| Formula | Symmetry | System | Functional | Result |
|---|---|---|---|---|
| (11-20)-oriented NiTh(BO3)2 surface | R-3, #148 | - | an ML model of the study of adsorption in HSE06 (starting from r2SCAN's structures) | E_ads of OH (HSE06) 1.27 eV |
| (010)-oriented Cr3Ni36Ge8Mo surface | Pc, #7 | - | ML-RPBE | RPBE adsorption energy of H -0.64 eV |
| (11-24)-oriented Zr4B7P surface | P6/mmm, #191 | - | ML-RPBE | adsorption energy of OH calculated with the RPBE functional -1.60 eV |
| (011)-oriented intermetallic ZrCuNi5 surface | Pnma, #62 | - | ML-RPBE | RPBE adsorption energy of O -0.85 eV |
| (11-20)-oriented Sr6LuCr(BO3)6 surface | R-3, #148 | - | an ML model of the study of adsorption in HSE06 (starting from r2SCAN+rVV10's structures) | E_ads of CO (HSE06) -0.51 eV |
| (0001)-oriented intermetallic Ta2Nb3Mo3 surface | P3, #143 | - | ML-RPBE | RPBE adsorption energy of H -0.75 eV |
| calcium cobalt aluminum oxide (CaCoAlO4) | Pnma, #62 | (011) slab | an ML model of the study of adsorption in HSE06+D4 (starting from r2SCAN's structures) | adsorption energy of hydrogen from HSE06 with the D4 dispersion correction -1.76 eV |
| terbium nickel phosphide (Tb2Ni2P) | C2/c, #15 | (11-1) slab | ML-DFT (r2SCAN) | C adsorption energy (r2SCAN) 1.77 eV |
| PdPt3Bi4 | Immm | (130) surface | ML-RPBE | RPBE adsorption energy of H -0.02 eV |
| (112)-oriented intermetallic Ca3NiAg4Rh surface | P4/mmm, #123 | - | ML-DFT (r2SCAN) | NH3 adsorption energy (r2SCAN) -0.91 eV |
| (10-10)-oriented CSb3 surface | P321, #150 | - | ML-BEEF-vdW, on RPBE's structures | ΔE_ads of H* (DFT, BEEF-vdW) 0.13 eV |
| yttrium zinc nitride (Y3Zn2N) | P4132, #213 | (210) slab | ML-RPBE | RPBE adsorption energy of H -0.94 eV |
| (116)-oriented intermetallic LaPtSc3 surface | I-4m2, #119 | - | ML-RPBE | RPBE adsorption energy of H -0.95 eV |
| (101)-oriented intermetallic SrAg8Zn4 surface | I4/mmm, #139 | - | ML-RPBE | RPBE adsorption energy of S -1.35 eV |
| (210)-oriented intermetallic Pd7GaBi2 surface | I4/m, #87 | - | an ML model of the study of adsorption in HSE06 (starting from r2SCAN's structures) | E_ads of OH (HSE06) 0.44 eV |
| (103)-oriented Y2In3C5O6 surface | P4mm, #99 | - | an ML model of the study of adsorption in HSE06+D4 (starting from r2SCAN's structures) | adsorption energy of hydrogen from HSE06 with the D4 dispersion correction -0.74 eV |
| Cr3Bi2 | P4/mbm | (201) surface | an ML model of the study of adsorption in HSE06 (starting from r2SCAN's structures) | E_ads of OH (HSE06) -0.71 eV |
| (010)-oriented intermetallic YPdAg surface | Cmcm, #63 | - | ML-RPBE | RPBE adsorption energy of H -0.12 eV |
| (001)-oriented intermetallic Hf2Cu3Ag surface | P4mm, #99 | - | ML-DFT (r2SCAN) | H adsorption energy (r2SCAN) -0.41 eV |
| (100)-oriented intermetallic Hf3Ag4PtAu6 surface | Pnnm, #58 | - | an ML model of the study of adsorption in HSE06 (starting from r2SCAN's structures) | HSE06-calculated nitrogen adsorption energy ΔE_N -0.45 eV |
| niobium palladium selenide (Nb2Pd3Se8) | Pbam, #55 | (110) slab | ML-BEEF-vdW, on RPBE's structures | ΔE_ads of O* (DFT, BEEF-vdW) 1.36 eV |
| (010)-oriented intermetallic RbPd surface | Cmcm, #63 | - | ML-DFT (r2SCAN) | H adsorption energy (r2SCAN) -0.34 eV |
| (102)-oriented intermetallic YCr4Al8 surface | I4/mmm, #139 | - | ML-DFT (r2SCAN) | S adsorption energy (r2SCAN) -2.62 eV |
| (110)-oriented intermetallic Hf5Co3 surface | P4/mmm, #123 | - | ML-RPBE | RPBE adsorption energy of N -2.70 eV |